Estimated by a model fitted to DFT

| crystal | theory | remark | work of separation W_sep [J/m²] |
|---|---|---|---|
| Cs2HgO2(101) (I4/mmm) with a titanium dioxide (100) (P4_2/mnm) overlayer | surrogate r2SCAN+rVV10 | - | 0.3 |
| magnesium(10-10) (P6_3/mmc) with a tin(100) (I4_1/amd) overlayer | surrogate r2SCAN+rVV10 | - | 1.3 |
| zinc(0001) (P6_3/mmc) with a nickel subsulfide (10-11) (R32) overlayer | surrogate r2SCAN+rVV10 | - | 1.1 |
| ditungsten carbide (010) (Pbcn) with a tantalum hemicarbide (0001) (P-3m1) overlayer | surrogate r2SCAN+rVV10 | - | 5.7 |
| F-43m ZrCoBi(110) on Cmcm DyCl3(021) | surrogate r2SCAN+rVV10 | - | 0.9 |
| SrNiF6(11-20) (R-3m) with a Ta3B2(110) (P4/mbm) overlayer | surrogate r2SCAN+rVV10 | this method failed a lab check: work of separation | 5.1 |
| Pm-3m TiRu(110) on P6/mmm CoSn(10-10) | surrogate r2SCAN+rVV10 | - | 3.7 |
| molybdenum(110) (Im-3m) with a LaRu2(110) (Fd-3m) overlayer | surrogate r2SCAN+rVV10 | - | 4.5 |
| hafnium ditelluride (0001) (P-3m1) with a zirconium tritelluride (001) (P2_1/m) overlayer | surrogate r2SCAN+rVV10 | - | 0.3 |
| I41md TaAs(101) on P-3m1 Ta2C(0001) | surrogate r2SCAN+rVV10 | - | 4.1 |
| distrontium silicide (100) (Pnma) with an YZn(100) (Pm-3m) overlayer | surrogate r2SCAN+rVV10 | this method failed a lab check: work of separation | 1.4 |
| P6/mmm HfB2(11-20) on C2/c Ta2O5(100) | surrogate r2SCAN+rVV10 | this method failed a lab check: work of separation | 2.1 |
| Pm-3m HoHg(100) on Cmcm NbB(111) | surrogate r2SCAN+rVV10 | - | 3.4 |
| Pt(001) on Ta-ended TaN(10−11) (tungsten carbide structure) | surrogate r2SCAN+rVV10 | this method has passed no lab check, and failed one on pairs that react | 5.8 |
| Hf(0001) on HfSi2(101) (C49 structure) | surrogate r2SCAN+rVV10 | this method has passed no lab check, and failed one on pairs that react | 3.8 |
| Ir3Si(101) (I4/mcm) with a LaZn(111) (Pm-3m) overlayer | surrogate r2SCAN+rVV10 | - | 3.7 |
| tantalum dioxide (101) (P4_2/mnm) with a V3B4(001) (Immm) overlayer | surrogate r2SCAN+rVV10 | - | 3.9 |
| platinum(001)/molybdite-type molybdenum trioxide (100) stack | surrogate r2SCAN+rVV10 | this method failed a lab check: a work of adhesion's change between two substrates | 0.8 |
| I4/mcm CuAl2(110) on Fm-3m CsF(110) | surrogate r2SCAN+rVV10 | this method failed a lab check: work of separation | 0.9 |
| scandium nitride (100) (Fm-3m) with a sodium chloride (100) (Fm-3m) overlayer | surrogate r2SCAN+rVV10 | - | 0.3 |
| silver(100) (Fm-3m) with a neodymium antimonide (100) (Fm-3m) overlayer | surrogate r2SCAN+rVV10 | - | 1.3 |
| P4/nmm ZrS(001) on P-43m Cu3TaS4(100) | surrogate r2SCAN+rVV10 | this method failed a lab check: work of separation | 0.7 |
| P6222 NbGe2(10-11) on P4/nmm ZrSiSe(001) | surrogate r2SCAN+rVV10 | - | 0.8 |
| strontium sulfide (100) (Fm-3m) with a hafnium diboride (10-11) (P6/mmm) overlayer | surrogate r2SCAN+rVV10 | this method failed a lab check: work of separation | 1 |